Estimated by a model fitted to DFT

With surrogate r2SCAN+rVV10, we obtain for the tetragonal cobalt distannide (110)/hexagonal Ti2AlC(0001) interface a separation work of 3.56 J/m2.

Calculations on the hexagonal titanium(10-11)/trigonal lanthanum oxysulfide (0001) interface with surrogate r2SCAN+rVV10 (remark: this method failed a lab check: work of separation) yield a separation work of 1.96 J/m2.

Calculations on the tin selenide (100) [Pnma]/rhombohedral barium hexafluorotitanate (11-20) interface with surrogate r2SCAN+rVV10 yield a separation work of 0.23 J/m2.

Calculations on the hexagonal magnesium(10-10)/fluorite-type nickel disilicide (110) interface with surrogate r2SCAN+rVV10 yield a separation work of 1.71 J/m2.

With surrogate r2SCAN+rVV10, we obtain for Pm-3m HfIr3(100) on Fm-3m MgO(100) (remark: this method failed a lab check: work of separation) a separation work of 1.14 J/m2.

With surrogate r2SCAN+rVV10, we obtain for P6/mmm BaAg5(11-21) on Pnna BiTaO4(010) (remark: this method failed a lab check: work of separation) a separation work of 1.18 J/m2.

With surrogate r2SCAN+rVV10, we obtain for P3121 GeO2(10-11) on Pnma Ca2SiO4(100) a separation work of 1.19 J/m2.

Calculations on silver(001) on orthorhombic perovskite-structured strontium stannate (001) with surrogate r2SCAN+rVV10 (remark: this method failed a lab check: a work of adhesion's change between two substrates) yield an ideal work of separation (W_sep) of 1.18 J/m2.